A fitted model's guesses for real and hypothetical materials (not first-principles results).

non-crystalline 39.9Ta2O5-27.5GeO2-27.5WO3-5.1B2O3 (mol%) / ML-r2SCAN+rVV10 (remark: a learned potential made the glass) / density: 6.1 g/cm³
amorphous B63Si22Al15 oxide / ML-r2SCAN+rVV10 (remark: a learned potential made the glass) / density: 2.0 g/cm³